Crystal	Space group	System	Functional	Remark	Result
yttrium lanthanum telluride (YLaTe3)	Cmcm	(011) slab	ML-DFT-r2SCAN	-	ionization energy 5.46 eV
Se0.46Te0.39Zr0.15 glass	-	-	ML-r2SCAN+rVV10	a learned potential made the glass	Young's modulus 21.6 GPa
Ca-H glass (10 at.% H, balance Ca, density 2.281 g/cm³)	-	-	ML-r2SCAN+rVV10	a learned potential made the glass	formation energy 0.03 eV/atom
Ni3BeHf3Ca3O2	P-1	-	ML-r2SCAN+rVV10	-	bulk modulus 91 GPa
Ga2AsSb(001) contacted by NiAl	-	-	ML-DFT-r2SCAN	-	interface energy 1.24 J/m²
Mn	P4132	dilute Cu solute	ML-DFT-r2SCAN	-	heat of solution from its element 0.01 eV
interface of β-Al0.25In0.5Ga1.25O3 with β-Al0.75In0.25GaO3, coherently strained to (010)-oriented β-Ga2O3	-	-	an ML model of a dielectric-dependent hybrid+SOC	this method failed a lab check	electron barrier from the first layer into the second 0.84 eV
amorphous Se23Ga19Te58	-	-	ML-r2SCAN+rVV10	a learned potential made the glass	density 5.31 g/cm³
palladium boride (PdB3)	Pmmm	-	ML-DFT-r2SCAN	-	estimated band gap 0.00 eV
barium zirconium antimonide (BaZrSb2)	Fd-3m	(331) slab	ML-DFT-r2SCAN	-	work function 3.32 eV
amorphous Co27Fe50Zr23	-	-	ML-DFT-r2SCAN	a learned potential made the glass; the modulus is about 15% above a fully relaxed glass's	Young's modulus 124 GPa
(11-2)-oriented intermetallic Mg8Pd2Bi surface	C2/m	-	ML-DFT-r2SCAN	-	surface energy 0.71 J/m2